crystal; symmetry; case; functional; remark; ionization potential [eV]
cubic Ba1 Bi1 Cs1; F-43m, No. 216; (100) surface, from the bulk band edges; ML-HSE06; -; 2.80
tetragonal Be1 Ge1 Sb2; I-42d, No. 122; (101) surface, from the bulk band edges; ML-r²SCAN+rVV10; -; 4.34
orthorhombic silicon dioxide; Pmmn, No. 59; (012) surface, from the bulk band edges; ML-HSE06; -; 10.63
KLa2AgS4; P1; (100) surface, from the bulk band edges; ML-HSE06; -; 5.26
triclinic N3 Sn1 Sr2; P-1, No. 2; (001) surface, from the bulk band edges; ML-r2SCAN; -; 3.11
Tl2Se3; C2/c; (001) surface, from the bulk band edges; ML-r²SCAN+rVV10; -; 4.64
triclinic Cl5 H4 Na9 O4 S3 Yb2; P-1, No. 2; (010) surface, from the bulk band edges; ML-HSE06; -; 5.65
orthorhombic Cd9 Co3 Mg2 Se6 Te4; Imm2, No. 44; (010) surface, from the bulk band edges; ML-HSE06; -; 5.65
trigonal Be1 Nb2 O6; P-31m, No. 162; (10-11) surface, from the bulk band edges; ML-HSE06; -; 8.53
monoclinic Mg3 N4 W1; Pm, No. 6; (001) surface, from the bulk band edges; ML-r2SCAN; -; 5.14
monoclinic Mn2 Nb1 O7 P1; Cm, No. 8; (010) surface, from the bulk band edges; ML-r²SCAN+U; -; 5.69
monoclinic Ag1 Mg1 O7 P2; C2, No. 5; (10-1) surface, from the bulk band edges; ML-r2SCAN; -; 7.42
trigonal Ag1 Pt2 S3; P-3m1, No. 164; (11-20) surface, from the bulk band edges; ML-HSE06; -; 6.02
monoclinic chromium(VI) oxide; C2/c, No. 15; (11-1) surface, from the bulk band edges; ML-r²SCAN+rVV10; -; 8.86
monoclinic ordered Mg1.5Hg1.5ZrTiTe7; P21/c, No. 14; (102) surface, from the bulk band edges; ML-r2SCAN; -; 5.19
triclinic Br2 C17 F9 N1 O3 Pb1; P-1, No. 2; (100) surface, from the bulk band edges; ML-r²SCAN+rVV10; -; 6.29
CaSb4O8; P-1; (100) surface, from the bulk band edges; ML-r2SCAN; -; 5.39
CdNbF6; C2/m; (010) surface, from the bulk band edges; ML-HSE06; -; 5.81
tetragonal Bi2 I1 O4 Y1; P4/mmm, No. 123; (102) surface, from the bulk band edges; ML-r2SCAN; -; 5.78
monoclinic phospham; P2/c, No. 13; (010) surface, from the bulk band edges; ML-HSE06; -; 7.81
trigonal Co2 Cu1 O3; P3m1, No. 156; (10-10) surface, from the bulk band edges; ML-r²SCAN+U; -; 5.30
monoclinic calcium diphosphate; C2/m, No. 12; (111) surface, from the bulk band edges; ML-HSE06; -; 7.69
tetragonal cesium hydrogen difluoride; I4/mcm, No. 140; (100) surface, from the bulk band edges; ML-HSE06; -; 8.90
orthorhombic Ba1 Ge1 O2; Cmcm, No. 63; (010) surface, from the bulk band edges; ML-HSE06; -; 3.24
C6H15NO4; C2; (101) surface, from the bulk band edges; ML-HSE06; -; 6.97
hexagonal aluminum metaborate; P63/m, No. 176; (10-11) surface, from the bulk band edges; ML-r2SCAN; -; 8.70
triclinic B6 Ba6 O18 Rh1 Y1; P-1, No. 2; (010) surface, from the bulk band edges; ML-r2SCAN; -; 3.23
cubic In12 O20 Si1; I23, No. 197; (110) surface, from the bulk band edges; ML-r2SCAN; -; 6.63
orthorhombic Al1 S6 Y3; Cmc21, No. 36; (100) surface, from the bulk band edges; ML-HSE06; -; 5.98
monoclinic Cr2 Mg3 O9; P21/m, No. 11; (011) surface, from the bulk band edges; ML-HSE06; -; 8.96
tetragonal palladium(II) fluoride; P42/mnm, No. 136; (100) surface, from the bulk band edges; ML-HSE06; -; 8.24
monoclinic Cl4 Er1 K1; P2/c, No. 13; (100) surface, from the bulk band edges; ML-HSE06; 4f levels left out; 7.48